Estimates, from a fitted model

Columns: ML-estimated energy of formation [eV/atom]; ML-estimated Debye temperature [K]; ML-estimated shear modulus [gigapascals]; ML-estimated thermal conductivity [W/(m K)]; ML-estimated hardness [GPa]
AgNbAs2O8 -1.7 338 34.0 1.94 5.1
Eu2PI4Br3 -1.4 118 7.9 0.66 0.99
NH4ScS2O8 -1.6 385 17.1 1.80 2.54
gadolinium bismuth oxide Gd3Bi5O12 -2.2 282 39.8 1.51 4.36
samarium telluride Sm2Te5 -1.2 187 26.0 19.6 1.70
dysprosium hydride DyH3 -0.63 428 55 6.5 6.7
zinc antimonide ZnSb2 -0.12 233 23.9 4.01 2.72
gadolinium lithium fluoride GdLiF4 -4.0 364 33.4 4.30 2.72
calcium cerium oxide CaCeO3 -3.6 452 60 4.51 6.8
mercury carbide Hg2C6 0.50 223 25.1 27.0 4.65
copper iodide CuI2 -0.23 134 8.8 1.48 0.79
Cl6GaK3 -2.0 198 7.7 0.86 0.78
As2PdF8 -1.9 195 8.5 1.52 1.71
scandium selenide Sc2Se3 -1.9 297 33.8 2.88 3.46
rhodium silicide Rh5Si3 -0.79 378 84 11.0 8.9
Rh-Ir compound Rh2Ir3 -0.01 442 195 146 1.57
nickel nitride Ni3N2 0.03 458 82 28.5 5.1
Cd3AsSe4Br -0.55 171 13.8 0.62 1.27
C3N 0.19 520 34.5 36.4 16.1
Yb6Li2SO13 -3.2 391 53 2.82 8.0
Pd5Sn2 [C2/m] -0.56 269 49.6 31.0 3.89
aluminum sulfide AlS -1.2 323 21.3 11.6 2.46
Ba2CO4 -2.7 255 20.1 2.08 2.71
TeO [P2_1/c] -0.8 222 22.1 4.15 2.68